Approximate values: calculated results with some random noise added.

Turning to the Al2O3/largely disordered Hf3Cr interface, with 4.5 interfacial O atoms per nm² (remark: a learned potential made the glass), the approximate DFT (r2SCAN) unrelaxed work of separation amounts to about 3.1 J/m^2.
If you need the ideal work of separation for the NdSe(100)/Si(100) interface (remark: this method failed a lab check: work of separation), approximate r2SCAN+rVV10 gives about 1.96 J/m^2.
Approximate DFT (r2SCAN) association energy ((C(Si)–P(Si))[5−] from C(Si)[2−] + P(Si)[3−], energy released on pairing) for a C–P defect pair (C(Si)–P(Si)) in β-N4Si3 (No. 176) (remark: C_Si–P_Si(-5) can rearrange into a lower defect; C_Si–P_Si(-5) has rearranged away from the named sites; the host may rearrange around C_Si–P_Si(-5); C_Si–P_Si(-5) may not be converged; some electrons of C_Si–P_Si(-5) may be the host's own; some electrons of P_Si(-3) may be the host's own): 0.02 eV.
Our approximate HSE06 + spin-orbit coupling estimate of the band offset VBM(In0.0625Ga0.9375Sb) − VBM(Al0.5625Ga0.4375Sb) for an InxGa1−xSb (x = 0.0625)/AlxGa1−xSb (x = 0.5625) heterostructure, (001) orientation, at the in-plane lattice constant of AlAs0.0625Sb0.9375 is 0.3 eV.
Here the 3D migration energy barrier E_m for As migration by the interstitial mechanism in BN (F-43m, zinc-blende, charge +5) (remark: In r2SCAN a form with the displaced host atom further from the guest, or the host further rearranged, lies up to 1.0 eV below the lowest compact form) is given by approximate DFT (r2SCAN) as 6.96 eV.
For the Φ_Bp of InGaO3(0001) with an AuSn4(001) overlayer (remark: this method failed a lab check: a barrier's change between two metals on one substrate), approximate r2SCAN+rVV10 with HSE06 band edges yields 2.91 eV.
